Calculated results with some random noise added

approximate hybrid DFT (HSE06) predicts that an O vacancy defect paired with a W atom occupying a Hf lattice site in monoclinic hafnium dioxide has a binding energy (positive if they attract) (W_Hf(-1) + v_O(0) → W_Hf–v_O(-1)) of 0.86 eV.